| Crystal | Symmetry | Method | Remark | Minimum lattice thermal conductivity κ$_{min}$ [W/mK] |
|---|---|---|---|---|
| SrTeO4 | Cmcm | ML-r2SCAN | - | 0.95 |
| RbPbF3 | Amm2 | ML-r²SCAN+rVV10 | - | 0.445 |
| Ca$_{2}$Co$_{3}$IrSn$_{4}$ | #115 | ML-r2SCAN | probably metallic, and in good metals electrons carry most of the heat | 0.603 |
| HoBO3 | P-1 | ML-r2SCAN | - | 1.33 |
| Na2ThF6 | P-62m | ML-r2SCAN | - | 0.89 |
| FeHfMn$_{4}$ | #216 | ML-r2SCAN | probably metallic, and in good metals electrons carry most of the heat | 1.00 |
| SrSc$_{2}$Pt$_{3}$ | #123 | ML-r2SCAN | probably metallic, and in good metals electrons carry most of the heat | 0.573 |
| Sc$_{5}$Ru$_{4}$Cu | #123 | ML-r2SCAN | probably metallic, and in good metals electrons carry most of the heat | 0.96 |
| AlCoAsO$_{6}$ | #5 | ML-r²SCAN+U | - | 2.31 |
| Cs$_{3}$Y$_{2}$Si$_{3}$NiAu | #194 | ML-r2SCAN | probably metallic, and in good metals electrons carry most of the heat | 0.377 |
| LiPd$_{4}$Se$_{8}$ | #216 | ML-r2SCAN | probably metallic, and in good metals electrons carry most of the heat | 0.450 |
| Ca$_{3}$MgAg$_{2}$ | #123 | ML-r2SCAN | probably metallic, and in good metals electrons carry most of the heat | 0.477 |
| Ba$_{3}$SrTe$_{2}$O$_{9}$ | #164 | ML-r2SCAN | probably metallic, and in good metals electrons carry most of the heat | 0.99 |
| LaCe$_{2}$Sn$_{6}$Ir$_{3}$Rh$_{3}$ | #156 | ML-r2SCAN | probably metallic, and in good metals electrons carry most of the heat | 0.594 |
| Co2Ni21B6 | Fm-3m | ML-r2SCAN | probably metallic, and in good metals electrons carry most of the heat | 1.63 |
| RbP$_{5}$ | #26 | ML-r2SCAN | - | 0.532 |
| Y21Mg4Ga14Ir8Rh26 | P-62m | ML-r2SCAN | probably metallic, and in good metals electrons carry most of the heat | 0.752 |
| LaPt2 | Fd-3m | ML-r2SCAN | probably metallic, and in good metals electrons carry most of the heat | 0.616 |
| Ba$_{5}$AgZn$_{2}$ | #140 | ML-r2SCAN | probably metallic, and in good metals electrons carry most of the heat | 0.208 |
| Pt3Fe4Al | Pmmm | ML-r2SCAN | probably metallic, and in good metals electrons carry most of the heat | 0.94 |
| Na2La3GdMn3TlO16 | P-1 | ML-r²SCAN+U | - | 0.98 |
| BaSc$_{2}$Cu | #123 | ML-r2SCAN | probably metallic, and in good metals electrons carry most of the heat | 0.483 |
| ScOs2 | P63/mmc | ML-r2SCAN | probably metallic, and in good metals electrons carry most of the heat | 0.806 |
| Sc$_{4}$Pd$_{2}$N | #227 | ML-r2SCAN | probably metallic, and in good metals electrons carry most of the heat | 0.98 |
| thallium gallium disulfide | #15 | ML-r²SCAN+rVV10 | - | 0.379 |
| AuZn2Bi | P4/nmm | ML-r2SCAN | probably metallic, and in good metals electrons carry most of the heat | 0.346 |
| Hf$_{2}$Mn$_{3}$Co$_{6}$Ge$_{6}$ | #75 | ML-r2SCAN | probably metallic, and in good metals electrons carry most of the heat | 1.10 |
| Hf$_{3}$CuIr$_{7}$Pt | #6 | ML-r2SCAN | probably metallic, and in good metals electrons carry most of the heat | 0.90 |
| beryllium fluoride | #60 | ML-r2SCAN | - | 1.31 |
| ReRu$_{2}$OsIr$_{4}$ | #38 | ML-r2SCAN | probably metallic, and in good metals electrons carry most of the heat | 1.20 |
| Sr$_{3}$Lu$_{3}$AlS$_{8}$ | #166 | ML-r2SCAN | probably metallic, and in good metals electrons carry most of the heat | 0.727 |
| YAuIn | #8 | ML-r2SCAN | probably metallic, and in good metals electrons carry most of the heat | 0.551 |